Approximate values from a learned model for real and hypothetical materials (not simulated directly)

Mg4CdHgS6 in No. 1 was studied in ML-r²SCAN and r²SCAN+rVV10, where its electronic permittivity equals 4.55.
Within ML-HSE06, on the structure from r²SCAN+rVV10, C23H22BrN3O3 in No. 1 is found to have an electronic permittivity in HSE06 of 2.90.